Estimated by a model fitted to DFT

crystal & method & remark & ideal work of separation [J m-2] \\
\hline
I4/mcm Zr2Ni(211) on Pm-3m Po(100) & ML-r²SCAN+rVV10 & - & 2.65 \\
Y$_2$BiO$_2$(001)/InGaP$_2$(100) [zincblende (110)] interface & ML-r²SCAN+rVV10 & this method failed a lab check: work of separation & 1.96 \\
Sc(0001)–B-ended Mo$_2$B(001) (CuAl2 structure) interface & ML-r²SCAN+rVV10 & this method has passed no lab check, and failed one on pairs that react & 4.2 \\
Pb(001)–MgWO$_4$($\bar{1}$11) (wolframite structure) interface & ML-r²SCAN+rVV10 & this method failed a lab check: a work of adhesion's change between two substrates & 0.36 \\
Ta$_2$C(0001)/hexagonal CdS(0001)B interface & ML-r²SCAN+rVV10 & this method failed a lab check: work of separation & 3.17 \\
Cu$_2$HgSiTe$_4$(110)/LiAlSi(110) interface & ML-r²SCAN+rVV10 & - & 0.91 \\
Ce(001)–TiAl-ended Ti$_3$AlN(111) (antiperovskite structure) interface & ML-r²SCAN+rVV10 & this method has passed no lab check, and failed one on pairs that react & 2.82 \\
AlTi$_4$N$_3$(0001)/Ba$_3$SnO(111) interface & ML-r²SCAN+rVV10 & - & 2.46 \\
Pna21 BeSiN2(100) on Cmc21 Al4CO4(010) & ML-r²SCAN+rVV10 & - & 2.29 \\
Fm-3m LaS(100) on Pm-3m Ba3SnO(100) & ML-r²SCAN+rVV10 & - & 0.92 \\
MoN(10$\bar{1}$0)/Ge(100) interface & ML-r²SCAN+rVV10 & this method failed a lab check: work of separation & 2.07 \\
Ti$_2$O$_3$(0001)/Pd$_3$P$_2$S$_8$(0001) interface & ML-r²SCAN+rVV10 & this method failed a lab check: work of separation & 0.7 \\